Crystal, Space group, Case, Functional, Remark, Result
CsLi6BiO6, R-3m, -, ML-r²SCAN, -, electron effective mass m* 0.58 m_0
Ba0.64La0.34Y0.02OxNy glass (N/(N+O) = 0.19), -, -, ML-r2SCAN+rVV10, a learned potential made the glass, tensile modulus 43.5 GPa
monolayer PtSe2 on an Al(110) electrode, -, -, ML-r2SCAN+rVV10 with HSE06 band edges, this method failed a lab check, Schottky barrier height for electrons 0.86 eV
monolayer PbI2 on a TaN(100) electrode, -, -, ML-r2SCAN+rVV10, -, unrelaxed interfacial cleavage energy 1.66 J/m2
a-Si0.9Ho0.1O1.95/monolayer MoSe2 insulator-semiconductor interface, -, -, ML-r2SCAN with hybrid band edges, a learned potential made the glass; this method failed a lab check; 4f levels left out, ΔEc (Si0.9Ho0.1O1.95 relative to MoSe2) 2.44 eV
AlLu3O6, #36, Ga incorporated on the Lu sublattice (Ga_Lu), ML-DD-RSH-CAM, further charges may be stable, (0/-1) acceptor level above the valence band 5.88 eV
Ni4Ag4Y, #137, (110) face, an ML model of the study of adsorption in HSE06+D4 (starting from r2SCAN's structures), -, S adsorption energy (HSE06+D4) -2.65 eV
Tl4ZrGdSb3S10, #13, -, ML-DD-RSH-CAM with spin-orbit coupling, -, predicted band gap Eg 1.38 eV
"SiO2/HfO2 (amorphous, oxide dipole layer with Rb/U = 75/25)", -, -, ML-r²SCAN, a learned potential made the glass; this method failed a lab check; the HfO2 is largely crystalline, Vth change -1.337 V
Mo4Nb5, #139, (001) face, ML-r²SCAN, -, surface energy 2.92 J/m2
Ta5Zr2Hf2Y3Si5, #160, -, ML-PBEsol, -, incompressibility 129 GPa
Ga2HgSiAs4, #121, "(110) face, from the bulk band edges", ML-HSE06, -, ionization potential (IP) 5.28 eV
amorphous Ti71Si29 oxynitride with 12% N, -, -, ML-r²SCAN, a learned potential made the glass, predicted energy gap including band tails 2.32 eV
ZnMgY4S8, #63, -, ML-r2SCAN+rVV10, -, electron effective mass m* 0.56 m_0
"CdS/In0.0625Al0.4375Ga0.5As interface, pseudomorphic on GaAs(110)", -, -, ML-HSE06+SOC, this method failed a lab check, CBO (In0.0625Al0.4375Ga0.5As relative to CdS) 0.96 eV
Cs2PBr5, I4mm, -, ML-r2SCAN+rVV10, -, electron effective mass m* 0.85 m_0
monolayer BiOCl on a HfN(100) electrode, -, -, ML-r2SCAN+rVV10, -, unrelaxed interfacial cleavage energy 1.18 J/m2
bilayer InTe, -, -, ML-r2SCAN+rVV10, this method failed a lab check, ideal work of separation 0.229 J/m2
Th2SrCs2O7, #139, -, ML-HSE06, -, predicted band gap Eg 3.47 eV
Ge0.38Si0.32La0.3O1.85 glass, -, -, ML-r²SCAN, a learned potential made the glass, static dielectric constant 10.8
Y2RhPt3Ga4, P-4m2, -, ML-r²SCAN, -, incompressibility 142 GPa
Pm-3m TbZn(110) on P-3m1 SrMg2N2(10-11), -, -, ML-r2SCAN+rVV10, this method failed a lab check, work of separation W_sep 1.12 J/m2
Fm-3m Xe(111)/Fm-3m CaF2(111) heterostructure, -, -, ML-r2SCAN+rVV10 with HSE06 band edges, -, VBO (Xe relative to CaF2) 1.53 eV
InIr6N, #148, (0001) face, ML-r²SCAN, -, surface energy 1.55 J/m2
BiRhO3, Pna21, -, ML-r²SCAN, -, shear modulus μ 62 GPa
Zn7FeO8, #156, -, ML-r2SCAN+rVV10, without LO-TO splitting, highest optical phonon frequency at Γ 585 1/cm
Zr2MoRh, P4/mmm, (001) surface, ML-r²SCAN, -, WF 3.83 eV
NbSbO4, Pnna, -, ML-HSE06, -, ion-clamped dielectric constant 5.19
Co2Bi4S9, #165, "S antisite on the Bi site (S_Bi), under the most favorable growth conditions for the defect", ML-r2SCAN+rVV10 with HSE06 band edges, further charges may be stable, midgap formation energy 1.02 eV
MnCaGeO4, #62, -, ML-HSE06, -, ion-clamped dielectric constant 3.14
Zn3Cd12SiS16, #217, -, ML-HSEsol, -, predicted band gap Eg 1.31 eV
a-Ti0.9Er0.1O1.67N0.19/GaN insulator-semiconductor interface, -, -, ML-r2SCAN with hybrid band edges, a learned potential made the glass; this method failed a lab check; 4f levels left out, ΔEc (Ti0.9Er0.1O1.67N0.19 relative to GaN) 0.45 eV